Machine-learning estimates, not calculations

Formula & Method & Remark & Work of separation (WoS) [J/m^2] \\
\hline
LaNi2 (110) [Fd-3m]/Li2Se (110) [Fm-3m] & ML-r2SCAN+rVV10 & this method failed a lab check: work of separation & 0.95 \\
NbN (10-11) [P-6m2]/WSe2 (0001) [P63/mmc] & ML-r2SCAN+rVV10 & this method failed a lab check: work of separation & 1.45 \\